Neural-network predictions for possibly hypothetical materials (not simulated directly).

We ran ML-r²SCAN on CaY2Mg5(221) surface (Cmmm, No. 65) and found that its OOH adsorption energy (r2SCAN) is 1.3 eV.
When Th3As5I(010) surface (Pmmn, No. 59) is calculated with ML-RPBE, the E_ads of OH (RPBE) is -0.7 eV.
When CrGe4(110) surface (Pmma, No. 51) is calculated with ML-r²SCAN, the OH adsorption energy (r2SCAN) is -0.6 eV.
We ran ML-RPBE on Mg2SiO5(100) surface (C2, No. 5) and found that its E_ads of CO (RPBE) is -0.7 eV.
When YSi3(111) surface (Pm-3m, No. 221) is calculated with ML-RPBE, the C adsorption energy (RPBE) is 2.9 eV.
When LuLaO(0001) surface (R-3m, No. 166) is calculated with ML-RPBE, the N adsorption energy (RPBE) is -2.2 eV.
We ran ML-RPBE on the (01-18) surface of InZr3C2 (R3m) and found that its E_ads of OH (RPBE) is -2.0 eV.
We ran ML-RPBE on the (01-18) surface of Ti4MoN3 (R-3m) and found that its H adsorption energy (RPBE) is -0.8 eV.
When the (111) surface of ScIrGe (F-43m) is calculated with ML-RPBE, the N adsorption energy (RPBE) is -0.3 eV.
We ran an ML model of the study of adsorption in HSE06+D4 (starting from r2SCAN's structures) on PdHf6(10-17) surface (R-3m, No. 166) and found that its CO adsorption energy (HSE06+D4) is -3.9 eV.
We ran ML-r²SCAN on Zr3B2(01-18) surface (R-3c, No. 167) and found that its oxygen adsorption energy calculated with the r²SCAN functional is -3.6 eV.
When Bi3PtO6(100) surface (Pmma, No. 51) is calculated with ML-RPBE, the E_ads of CO (RPBE) is -0.5 eV.
When V5TaC3(20-1) surface (C2/m, No. 12) is calculated with an ML model of the study of adsorption in HSE06+D4 (starting from r2SCAN's structures), the adsorption energy of hydrogen from HSE06 with the D4 dispersion correction is -1.3 eV.
We ran an ML model of the study of adsorption in HSE06 (starting from r2SCAN's structures) on CdAl4As4S(10-17) surface (R3m, No. 160) and found that its HSE06 ΔE_ads(S) is -0.1 eV.
We ran ML-r²SCAN on BiScO2(10-1) surface (P-1, No. 2) and found that its H2O adsorption energy (r2SCAN) is -0.7 eV.
When silver aluminium telluride(110) surface (I-42d, No. 122) is calculated with ML-RPBE, the O adsorption energy (RPBE) is 0.5 eV.